Calculated results with some random noise added

| formula | system | functional | remark | ε(+2/+1) − E_V [eV] |
|---|---|---|---|---|
| alpha-Al2O3 | Li on Al's site | approximate HSE06 | the host may rearrange around Li_Al(+2); the host may rearrange around Li_Al(+1) | -0.41 |